Estimates from a network trained on simulations for materials that may not exist (not simulated directly):

formula  functional  remark  Young's modulus E [GPa]
glassy Hf0.52La0.38Zr0.1O1.81  ML-r2SCAN+rVV10  a learned potential made the glass  113
glassy H62Ti38 (mass density 1.769 g cm⁻³)  ML-r2SCAN+rVV10  a learned potential made the glass  112